# A fitted model's guesses for real and hypothetical materials (not calculations)

ML-r²SCAN+rVV10 run on a-In–Ge–Se (22 at.% In, 32 at.% Ge and 46 at.% Se) (remark: a learned potential made the glass) finished: density (d) = 5.31 g/cm3
ML-r²SCAN+rVV10 run on a-Ga–Ge–Se (14 at.% Ga, 27 at.% Ge and 59 at.% Se) (remark: a learned potential made the glass) finished: density (d) = 4.60 g/cm3
ML-r²SCAN+rVV10 run on amorphous Nb43Te42Zr15 oxide (remark: a learned potential made the glass) finished: density (d) = 4.98 g/cm3
ML-r²SCAN run on amorphous W–Ni–P alloy (65 at.% W, 21 at.% Ni and 14 at.% P) (remark: a learned potential made the glass) finished: density (d) = 15.72 g/cm3
ML-r²SCAN+rVV10 run on a-Ta0.49Al0.45Ga0.06Ox (remark: a learned potential made the glass) finished: density (d) = 6.00 g/cm3
ML-r²SCAN+rVV10 run on a-Zr-Lu-Y-Al-O-N (cation ratio Zr:Lu:Y:Al = 64:18:11:7, N/(N+O) = 0.38) (remark: a learned potential made the glass) finished: density (d) = 6.08 g/cm3
ML-r²SCAN+rVV10 run on a-Sb–Te–Se (47 at.% Sb, 7 at.% Te and 46 at.% Se) (remark: a learned potential made the glass) finished: density (d) = 5.43 g/cm3
ML-r²SCAN+rVV10 run on amorphous Sn60Al32La8 oxide (remark: a learned potential made the glass) finished: density (d) = 5.74 g/cm3
ML-r²SCAN+rVV10 run on amorphous Ta45Ti40Al15 oxide (remark: a learned potential made the glass) finished: density (d) = 5.83 g/cm3
ML-r²SCAN+rVV10 run on a-B0.5Ca0.43Al0.07Ox (remark: a learned potential made the glass) finished: density (d) = 2.69 g/cm3
ML-r²SCAN+rVV10 run on amorphous Ag oxynitride with 18% N (remark: a learned potential made the glass) finished: density (d) = 7.77 g/cm3
ML-r²SCAN+rVV10 run on a-Ge–Se–S (56 at.% Ge, 41 at.% Se and 3 at.% S) (remark: a learned potential made the glass) finished: density (d) = 4.79 g/cm3
ML-r²SCAN+rVV10 run on a-Hf0.35Si0.31Al0.22Y0.12Ox (remark: a learned potential made the glass) finished: density (d) = 5.47 g/cm3
ML-r²SCAN+rVV10 run on a-Zn0.47Sn0.34Ga0.14In0.05Ox (remark: a learned potential made the glass) finished: density (d) = 6.09 g/cm3
ML-r²SCAN run on amorphous Fe–Ti–Au alloy (57 at.% Fe, 32 at.% Ti and 11 at.% Au) (remark: a learned potential made the glass) finished: density (d) = 8.01 g/cm3
ML-r²SCAN+rVV10 run on amorphous S30Se35Ga35 (remark: a learned potential made the glass) finished: density (d) = 4.03 g/cm3
ML-r²SCAN+rVV10 run on amorphous phosphorus-tellurium (20 at.% P and 80 at.% Te) (remark: a learned potential made the glass) finished: density (d) = 5.32 g/cm3
ML-r²SCAN+rVV10 run on amorphous La61Ta33Pb6 oxide (remark: a learned potential made the glass) finished: density (d) = 7.11 g/cm3
ML-r²SCAN+rVV10 run on amorphous Al41Hf32Sr27 oxide (remark: a learned potential made the glass) finished: density (d) = 5.62 g/cm3
ML-r²SCAN run on amorphous Hf61Pd39 (remark: a learned potential made the glass) finished: density (d) = 13.18 g/cm3
ML-r²SCAN+rVV10 run on a-Te0.44Ta0.29Hf0.27Ox (remark: a learned potential made the glass) finished: density (d) = 6.88 g/cm3
ML-r²SCAN+rVV10 run on amorphous Mg51Sn49 oxide (remark: a learned potential made the glass) finished: density (d) = 5.23 g/cm3
ML-r²SCAN+rVV10 run on amorphous In42Al40Zr18 oxide (remark: a learned potential made the glass) finished: density (d) = 5.26 g/cm3
ML-r²SCAN+rVV10 run on amorphous Sb44Ta37Mo19 oxide (remark: a learned potential made the glass) finished: density (d) = 6.18 g/cm3